an Al0.1875Ga0.8125Sb/In0.25Ga0.75As0.1875P0.8125 heterostructure, coherently strained to (110)-oriented AlSb was studied in ML-HSE06 with spin–orbit coupling (remark: this method failed a lab check), where its electron barrier from the first layer into the second equals -0.9 eV. Al0.8125Ga0.1875As/Al0.875Ga0.125As on GaAs(001) was studied in ML-HSE06 with spin–orbit coupling (remark: this method failed a lab check), where its electron barrier from the first layer into the second equals 0.0 eV. Si0.84375Ge0.0625Sn0.09375/Si0.5Ge0.5 on Si0.25Ge0.75(001) was studied in ML-HSE06 with spin–orbit coupling (remark: this method failed a lab check), where its electron barrier from the first layer into the second equals 0.2 eV. Within ML-HSE06 with spin–orbit coupling, an In0.6875Al0.0625Ga0.25As/Cd0.375Mg0.625S0.4375Se0.5625 heterostructure, coherently strained to (001)-oriented InP (remark: this method failed a lab check) is found to have an electron barrier from the first layer into the second of 0.6 eV.